Machine-learning estimates, not calculations

crystal, functional, remark, work of separation [J/m²]
Ho(0001) [P6_3/mmc] deposited on CuSbS2(001) [Pnma], ML-r²SCAN+rVV10, this method failed a lab check: work of separation, 3.37
TiH2(112) [I4/mmm] deposited on K3OI(100) [Pm-3m], ML-r²SCAN+rVV10, this method failed a lab check: work of separation, 1.87